# A fitted model's guesses for known or invented materials

Crystal & Symmetry & Case & Functional & Remark & Result \\
\hline
AlCd$_4$Ga$_7$Se$_{14}$S$_2$ (201) & P4$_2$/m, No. 84 & - & ML-r²SCAN+rVV10 & - & VBM depth below vacuum 5.95 eV \\
InAsP (P fraction 0.75)/InAsP (P fraction 0.6875) heterojunction, coherently strained to (001)-oriented InAs & - & - & ML-HSE06+SOC & this method failed a lab check & conduction band offset ΔE$_c$ (positive if lower in InAs$_{0.25}$P$_{0.75}$) -0.03 eV \\
MgBeAlCuP$_2$S$_{11}$ & C2/c, No. 15 & - & ML-r²SCAN+rVV10 & - & average lattice thermal conductivity κ$_L$ at room temperature without isotope scattering (Boltzmann transport equation, r2SCAN) 1.84 W/(m·K) \\
Ba$_4$GdMgGa$_6$Au$_3$ & Pmm2, No. 25 & point defect v$_\text{Mg}^{0}$, Mg-rich & ML-r2SCAN meta-GGA & - & E$_{form}$ 1.23 eV \\
non-crystalline GaGeSb (atomic ratio Ga:Ge:Sb = 51:6:43) & - & - & ML-r²SCAN+rVV10 & a learned potential made the glass & mass per unit volume 5.76 g/cm3 \\
GaAsSb (Sb fraction 0.3125)/GaSb heterojunction, coherently strained to (001)-oriented In$_{0.75}$Al$_{0.25}$As & - & - & ML-HSE06+SOC & this method failed a lab check & valence band offset ΔE$_v$ (positive if lower in GaSb) -0.30 eV \\
ScTe$_2$ & Cmcm, No. 63 & - & ML-HSE06 hybrid DFT & - & estimated band gap E$_g$ 0.00 eV \\
CrGa$_2$Bi$_9$ & Cmce, No. 64 & - & ML-r2SCAN meta-GGA & - & E$_{form}$ 0.10 eV per atom \\
Si6O5(PO4)5 & P1 & - & ML-r2SCAN meta-GGA & - & optical dielectric constant 2.50 \\
La3ErO6 & R-3 & (21-34) surface, from the bulk band edges & ML-r2SCAN meta-GGA & 4f levels left out & VBM depth below vacuum 4.63 eV \\
Zr3GaTc4Os6C6 & P-3m1 & (0001) surface & ML-r2SCAN meta-GGA & - & energy of adsorption of COOH (r²SCAN meta-GGA) -1.56 eV \\
InGaAs (In fraction 0.875)/AlAsSb (Sb fraction 0.75) heterojunction, coherently strained to (001)-oriented InAs & - & - & ML-HSE06+SOC & this method failed a lab check & valence band offset ΔE$_v$ (positive if lower in AlAs$_{0.25}$Sb$_{0.75}$) -0.07 eV \\